Surrogate-model predictions

formula, functional, remark, interfacial work of separation [J m-2]
cubic TaC(100)/tetragonal TaO2(110) interface, surrogate r2SCAN+rVV10, -, 1.1
cubic HfRu(110)/trigonal BiPO4(10-10) interface, surrogate r2SCAN+rVV10, this method failed a lab check: work of separation, 2
I4/m Ba2CaWO6(001) on Pnnm FeAs2(101), surrogate r2SCAN+rVV10, -, 1.2
C15 ScNi2(110)/cubic CoSi2(110) interface, surrogate r2SCAN+rVV10, -, 4.1
kagome CoSn(10-10)/trigonal Er2O2Se(0001) interface, surrogate r2SCAN+rVV10, this method failed a lab check: work of separation, 1.1
hexagonal Pt2Ge(10-11)/cubic RhSi(100) interface, surrogate r2SCAN+rVV10, -, 2.9
Pnma SrCaSi(100) on Pmc21 AlGaN2(010) [wurtzite (10-10)], surrogate r2SCAN+rVV10, -, 1.7
cubic ScB12(100)/orthorhombic Bi2GeO5(100) interface, surrogate r2SCAN+rVV10, this method failed a lab check: work of separation, 2.5
tetragonal KInTe2(110)/rock-salt NiO(100) interface, surrogate r2SCAN+rVV10, -, 0.6
Pm-3m SrHg(100) on Fddd TiSi2(111), surrogate r2SCAN+rVV10, -, 1.9
tetragonal Hf3Ge2(100)/hexagonal TiB2(0001) interface, surrogate r2SCAN+rVV10, -, 4.8
Nb(110) on top of fluorite-structured PbF2(111), surrogate r2SCAN+rVV10, this method failed a lab check: a work of adhesion's change between two substrates, 1.5
Ru(0001) on top of calcium hexaboride-structured LaB6(111), surrogate r2SCAN+rVV10, "this method has passed no lab check, and failed one on pairs that react", 3.2
trigonal TiTe2(0001)/CaFe2O4-type SrIn2O4(100) interface, surrogate r2SCAN+rVV10, this method failed a lab check: work of separation, 0.4
scheelite-type ZrGeO4(001)/ferroelectric orthorhombic ZrO2(100) interface, surrogate r2SCAN+rVV10, -, 2.3
Ti(0001) on top of TaN(001) (rock salt type), surrogate r2SCAN+rVV10, "this method has passed no lab check, and failed one on pairs that react", 3.7